Approximate values from a learned model for known or invented materials (not calculations):

compound  space group  functional  remark  result
Al3Ni2Mg2  C2/m, #12  ML-r²SCAN  -  bulk elastic modulus 96 GPa
LiCaPuF6  P-31c  ML-GW (G₀W₀@r2SCAN)  -  estimated VBM–CBM gap 4.94 eV
Zn0.86Si0.08Hf0.06O1.14 glass  -  ML-r2SCAN+rVV10  a learned potential made the glass  ρ 5.62 g/cm3
GaP0.1875Sb0.8125/In0.3125Al0.6875As heterojunction grown on InP(001)  -  ML-HSE06 + SOC  this method failed a lab check  valence band discontinuity ΔE_v (positive if higher in GaP0.1875Sb0.8125) 0.94 eV